Crystal  Space group  Method  High-frequency dielectric constant ε$_{∞}$ (r2SCAN)
monoclinic NaSr$_{2}$IO$_{6}$  P2$_{1}$/c, No. 14  ML-r²SCAN  3.17
monoclinic Ca$_{4}$Ga$_{2}$Si$_{2}$O$_{11}$  C2, No. 5  ML-r²SCAN  3.32